A fitted model's guesses for materials that may not exist (not calculations):

ML-r²SCAN run on Sb in the Cu matrix (T = 850 K) finished: ΔG_seg (bulk → GB) = -0.7 eV
ML-HSE06+SOC run on AlAs0.5Sb0.5/Al0.3125Ga0.6875As interface grown on InP(001) (remark: this method failed a lab check) finished: hole barrier from AlAs0.5Sb0.5 into Al0.3125Ga0.6875As = 0.0 eV
ML-HSE06 run on a-Se0.58Ge0.32Si0.1 (remark: a learned potential made the glass) finished: predicted electronic gap not counting tail states = 2.2 eV
ML-r²SCAN run on S in the Co matrix (T = 400 K) finished: ΔG_seg (bulk → GB) = -1.1 eV
ML-r²SCAN run on La4PbGe (P21/m, no. 11) finished: G-modulus = 21 GPa
ML-GGA-PBEsol run on Ti2SiB2 (P-6m2, no. 187) finished: predicted band-gap energy = 0.0 eV
ML-r²SCAN with HSE06 band edges run on Mn2In2Au3S7 (R-3c, no. 167), antisite In on the S sublattice, at the chemical potential limit most favorable to the defect (remark: further charges may be stable) finished: midgap formation energy = 2.6 eV
ML-r²SCAN with hybrid band edges run on 4H-SiC/amorphous Zr0.7Al0.3O1.59N0.18 interface (remark: a learned potential made the glass; this method failed a lab check) finished: electron injection barrier = 0.3 eV
ML-r²SCAN run on Sr2SiO4 (P-3m1) finished: hole eff. mass = 2.8 m₀
ML-r²SCAN run on K4ZnO3(010) surface (P-1, no. 2) finished: E_vac − E_VBM = 2.1 eV
ML-r²SCAN run on TbY2Mg30Cu2 (I4/m, no. 87) finished: resistivity ρ at 300 K = 21 micro-ohm cm
ML-r²SCAN run on α-lithium praseodymium tungstate, temperature: 300 finished: mean κ_lat at 300 K with no phonon–isotope scattering (r2SCAN phonon BTE) = 1.9 W/(m·K)
ML-r²SCAN run on BiAlO3 (Cm, no. 8) finished: optical permittivity ε_opt = 5.1
ML-r²SCAN run on Zn4Fe4Cu2AgBPt (P4/nmm) finished: Drude plasma frequency = 4.3 eV
ML-r²SCAN run on Fe4NiIr7 (P-3m1), (10-12) surface finished: E_vac − EF = 5.2 eV
ML-r²SCAN+rVV10 with HSE06 band edges run on SiGe(110) (F-43m) covered by CuAl2(101) (I4/mcm) (remark: this method failed a lab check) finished: barrier height ΦBn = 0.7 eV